* Hf4O5N2 (space group No. 108): ML-r²SCAN ∂Eg/∂p -1 meV/GPa
* I8H5BrN4 (space group No. 2): ML-r²SCAN r2SCAN band gap before spin-orbit correction 1.26 eV
* hexagonal AuSn(0001)/tetragonal tellurium dioxide (110): ML-r2SCAN+rVV10 with HSE06 band edges (remark: this method failed a lab check) Schottky barrier to the valence band 2.37 eV
* LaRhCu3 intermetallic (space group No. 221): ML-r²SCAN interband imaginary permittivity ε″ at 5 eV 7.97